Learned estimates of DFT results for possibly hypothetical materials (not calculations):

Task: estimate the ML-r2SCAN result for monoclinic Mg<sub>4</sub>Zn<sub>3</sub>Ni<sub>9</sub>O<sub>16</sub> (P2<sub>1</sub>/c, monoclinic) (evaluated at temperature T = 300 K).
Answer: C<sub>V</sub> per unit volume 3.52 MJ/(m³ K)

Task: estimate the ML-r2SCAN+U result for hexagonal Ag<sub>2</sub>MgPdO<sub>4</sub> (P-62m, hexagonal) (evaluated at temperature T = 300 K).
Answer: C<sub>V</sub> per unit volume 2.57 MJ/(m³ K)